Machine-learning estimates for materials that may not exist (not first-principles results).

Task: estimate the ML-r2SCAN meta-GGA result for a dilute Ru solute in In in I4/mmm.
Answer: solution energy E$_{sol}$ (elemental solute reference) 1.27 eV

Task: estimate the ML model of the study of a defect (r2SCAN, against HSE06's band edges) result for Si on P's site in CdP2 in P43212 (remark: further charges may be stable).
Answer: defect formation energy (DFE) with E$_{F}$ at the center of the band gap, under defect-favoring growth conditions 1.21 eV